ML estimates for materials that may not exist (not first-principles results):

[ML-r²SCAN] monoclinic BaGeS2 (Pm), temperature: 300 K: ω at 50% κph accumulation = 44.6 cm⁻¹